compound	symmetry	case	functional	remark	result
YScO3/SrZr0.75Hf0.25O3 interface on a (001) Sr0.5Pb0.5HfO3 substrate	-	-	an ML model of a dielectric-dependent hybrid + spin-orbit coupling	this method failed a lab check	band offset VBM(first layer) − VBM(second layer) 0.6 eV
InVO4 (011) with a HgF2 (111) overlayer	-	-	ML-r²SCAN+rVV10	this method failed a lab check	work of separation 1.2 J m-2
Cu	Fm-3m	dilute Sr solute	ML-r²SCAN	-	impurity solution energy relative to its pure element 3.0 eV
YSI	Pmmn	for T = 300 K	ML-r²SCAN+rVV10	-	lattice contribution to thermal conductivity in the isotopically pure limit 2.7 W/m·K
GaBiMoF9	P4/mcc	-	ML-r²SCAN+U and HSE06	-	static dielectric constant ε0 9
Fddd TiGe2(111) on Pnma GeS(100)	-	-	ML-r²SCAN+rVV10 with HSE06 band edges	this method failed a lab check	n-type Schottky barrier 1.0 eV
NaYS2 (0001)/Ge (110)	-	-	ML-r²SCAN+rVV10 with HSE06 band edges	-	band offset VBM(film) − VBM(substrate) -0.6 eV
MgTe	P63/mmc	Sb on Te's site	ML-r²SCAN+rVV10 with HSE06 band edges	further charges may be stable	(-/0) charge transition level above the VBM 0.4 eV